These calculated values have been blurred a little, so none is exact.

The approximate DFT-r2SCAN value of the migration barrier (in all three dimensions) for V_Ta-mediated In_Ta diffusion in TaC (Fm3̄m, no. 225, rock-salt) is about 5.15 eV.
Density functional theory with approximate r²SCAN+rVV10 puts the work of separation for Cr₂AlC(101̄0)/RuO₂(100) at 2.82 J/m².
Within approximate DFT-HSE06, the transition level below conduction band (+1/0) for the Ga_Sn-Sb_Sn complex in rutile SnO₂ comes to 2.84 eV.
What does approximate DFT-HSE06 give for the binding energy (positive if they attract) (between neutral defects) of the Ti_In-Zn_In complex in bixbyite In₂O₃? about 1.92 eV.
Property: binding energy (positive if they attract) (between neutral defects); system: the F_O-V_Y complex in bixbyite Y₂O₃; approximate DFT-HSE06 value: about 4.04 eV.
For the activation energy of diffusion of vacancy-mediated vanadium diffusion on the ruthenium sublattice in Ru, approximate DFT-r2SCAN yields 5.16 eV.
For reference, the approximate HSE06 with spin–orbit coupling electron barrier from the first layer into the second for In₀.₅₆₂₅Ga₀.₄₃₇₅As₀.₁₂₅P₀.₈₇₅/Al₀.₇₅Ga₀.₂₅As₀.₆₈₇₅P₀.₃₁₂₅, strained to GaAs (110) is -0.01 eV.
We consider Sn substituting for Al, Ga or In at the In₀.₅Al₀.₅P/In₀.₅Ga₀.₅P(001) interface (1.55×10¹⁴ cm⁻²), for which the approximate DFT-HSE06 energy relative to the main interface site (in place of In, in the interior of In0.5Al0.5P) is -0.1 eV.
Within the approximate r²SCAN+rVV10 with HSE06 band edges approximation, the valence offset (film less substrate) for the ZnSiAs₂(100)/BaCu₂O₂(001) interface takes the value 0.87 eV.
Result for Cl migration by the vacancy mechanism in Ga2O3 (C2/m, β-phase, on O's site, paired with a vacancy of O, charge +3) (remark: The guest and the vacancy have formal charges of one sign, so they may repel, and be kept together only by the definition), approximate DFT-HSE06 level, top of the highest hop in which the guest moves: about 0.99 eV.
Using approximate DFT-HSE06, we find that the binding energy (positive if they attract) (Fermi level at mid-gap) for the C_S-Hᵢ complex in tungstenite (WS₂) (P6₃/mmc, no. 194) is about 3.98 eV.
Q: What is the approximate DFT-HSE06 binding energy (positive if they attract) (between neutral defects) for the Al_Hf-La_Hf complex in HfO₂ (Pca2₁, no. 29) (remark: the host may rearrange around Al_Hf–La_Hf(0))? A: 1.4 eV.
Going by approximate r²SCAN with HSE06 band edges, the electron barrier for WGe₂ deposited on CdZnTe₂(001) (remark: this method failed a lab check: a barrier's change between two contacts on one III–V crystal; this method failed a lab check: a barrier's change between two nitrides or other such compounds on Si or Ge) should be about 0.55 eV.
Next is Asᵢ migration in Sc₂O₃ (Ia3̄, no. 206, bixbyite, q = -1), where approximate DFT-HSE06 puts the migration barrier (in all three dimensions) at 1.03 eV.
Note that the approximate r²SCAN (VASP, relaxed, k points: 3) shift of the electron barrier for the arsenic atom replacing silicon at film site 23, with 7 titanium and 2 silicon neighbours, in wide sample 7 of an amorphous Ti₀.₅₀Si₀.₅₀ contact to silicon is about 0.19 eV.
Checked the approximate DFT-HSE06 binding energy (positive if they attract) (between neutral defects) for the Ga_Al-Zn_Al complex in sapphire (Al₂O₃) and got -0.21 eV.
As for V_Ag-mediated Mg_Ag diffusion in Ag, the solute-vacancy binding energy (positive if they attract) with approximate DFT-r2SCAN comes out at about -0.1 eV.
When the F_O-V_O complex in cubic Sc₂O₃ (Ia3̄, no. 206) is treated with approximate DFT-r2SCAN, the lowest energy found relative to the nearest pair (charge +3, 4.2 Å apart) is about 0.4 eV.
